To the reader: each result here is what a machine-learned model estimates the named functional would give, not a calculation or measurement. Some random noise has been added.

Based on ML-r²SCAN+rVV10, the relaxed work of separation for an interface holding chromium at a coverage of 0.90 ML between In(101) and HfSi(111) (remark: this method has passed no lab check, and failed one on pairs that react) is estimated at about 2.9 J m⁻².
In this work, the work of separation (relaxed, with the impurity staying on whichever surface gives the lower energy) for Cu3Au(111) deposited over 10.6 magnesium atoms per square nanometre on SrO(001) (remark: not checked against measurements) at the ML-DFT (r2SCAN) level is 0.8 J m⁻².
When MoB(112) covered first with a sheet density of 1.0e15 phosphorus atoms per cm² and then with Fe(110) (remark: this method has passed no lab check, and failed one on pairs that react) is treated with ML-r²SCAN+rVV10, the relaxed separation work (lower of the values for leaving the impurity on the film or on the substrate) is about 2.3 J m⁻².
ML-DFT (r2SCAN) puts the interfacial work of separation (both surfaces relaxed, impurity retained by the one that binds it more strongly) for the Au(111)/Sc2O3(110) boundary decorated with 1.2e15 fluorine atoms per square centimetre (remark: not checked against measurements) at about 1.1 J m⁻².
Applied to Au(001) on CaWO4(001) with oxygen at 12.9 atoms per nm² between them (remark: not checked against measurements), ML-DFT (r2SCAN) gives the work of separation after relaxation as 0.11 J m⁻².
Estimated relaxed adhesion energy (work per area to split the interface, minimized over which surface keeps the impurity) for NiAl(110) on ZrSi(111) with 0.72 ML of manganese where the two meet (remark: not checked against measurements) (ML-DFT (r2SCAN)): about 3.35 J m⁻².
ML-DFT (r2SCAN) | the W(110)/Nb2C(0001) interface after the addition of an amount of oxygen equivalent to 3/4 ML (remark: not checked against measurements) | relaxed separation work | 1.9 J m⁻²
Using ML-r²SCAN+rVV10, we find that the relaxed adhesion energy (work per area to split the interface, minimized over which surface keeps the impurity) for an overlayer of Pt(111) on Li2O(111) with 7.9e14 atoms/cm² of aluminum at the buried interface (remark: this method failed a lab check: a work of adhesion's change between two substrates) is about 1.6 J m⁻².
The short answer is that the ML-r²SCAN+rVV10 relaxed film-substrate work of separation for ZnO(10-10) coated with Pd(001), with 3.6e14 atoms/cm² of chlorine at the boundary (remark: this method failed a lab check: a work of adhesion's change between two substrates) is about 0.61 J m⁻².
Estimated work of separation (relaxed separated slabs minus the joined interface, per unit area, with the impurity on its preferred side) for an interface holding a sheet density of 4.5e14 oxygen atoms per cm² between Ta(110) and TiN(110) (remark: this method has passed no lab check, and failed one on pairs that react) (ML-r²SCAN+rVV10): 3.2 J m⁻².
